Estimated by a model fitted to DFT

Task: estimate the surrogate r2SCAN+rVV10 result for the NdZn(100) (Pm$\bar{3}$m)/V$_6$C$_5$(0001) (P3$_1$12) interface.
Answer: ideal work of separation (W$_{sep}$) 3.81 J m⁻²

Task: estimate the surrogate r2SCAN+rVV10 result for the Rh$_2$P(110) (Fm$\bar{3}$m)/BaTe$_3$(100) (P$\bar{4}$2$_1$m) interface (remark: this method failed a lab check: work of separation).
Answer: ideal work of separation (W$_{sep}$) 1.71 J m⁻²

Q: What does surrogate r2SCAN+rVV10 give for the ZrC(100) (Fm$\bar{3}$m)/Hf$_2$Ge(211) (I4/mcm) interface?
A: The ideal work of separation (W$_{sep}$) is 2.42 J m⁻².

Q: What does surrogate r2SCAN+rVV10 give for the Y$_2$C(0001) (R$\bar{3}$m)/PdCu$_3$(100) (Pm$\bar{3}$m) interface?
A: The ideal work of separation (W$_{sep}$) is 3.31 J m⁻².

Q: What does surrogate r2SCAN+rVV10 give for the Ta$_2$Ni(110) (I4/mcm)/TaB(001) (Cmcm) interface?
A: The ideal work of separation (W$_{sep}$) is 5.8 J m⁻².

Q: What does surrogate r2SCAN+rVV10 give for the Sb$_2$S$_3$(101) (Pnma)/NaInS$_2$(10$\bar{1}$4) (R$\bar{3}$m) interface?
A: The ideal work of separation (W$_{sep}$) is 0.31 J m⁻².

Q: What does surrogate r2SCAN+rVV10 give for Pmmn Cu3Al(100) on P63/mmc Hf(0001)?
A: The ideal work of separation (W$_{sep}$) is 3.84 J m⁻².

Task: estimate the surrogate r2SCAN+rVV10 result for the LaMg(100) (Pm$\bar{3}$m)/ScVO$_4$(101) (I4$_1$/amd) interface (remark: this method failed a lab check: work of separation).
Answer: ideal work of separation (W$_{sep}$) 2.48 J m⁻²

Task: estimate the surrogate r2SCAN+rVV10 result for the Au(111)/BaF$_2$(111) interface (remark: this method failed a lab check: a work of adhesion's change between two substrates).
Answer: separation work 0.46 J m⁻²

Task: estimate the surrogate r2SCAN+rVV10 result for the ScNbO$_4$(110) (P2/c)/Sr$_3$BiN(110) (Pm$\bar{3}$m) interface.
Answer: ideal work of separation (W$_{sep}$) 1.26 J m⁻²

Q: What does surrogate r2SCAN+rVV10 give for the K(100) (Im$\bar{3}$m)/Si(110) (Fd$\bar{3}$m) interface (remark: this method failed a lab check: work of separation)?
A: The ideal work of separation (W$_{sep}$) is 1.24 J m⁻².

Task: estimate the surrogate r2SCAN+rVV10 result for the Bi$_2$Se$_3$(0001) (R$\bar{3}$m)/AgYTe$_2$(001) (P$\bar{4}$2$_1$m) interface.
Answer: ideal work of separation (W$_{sep}$) 0.28 J m⁻²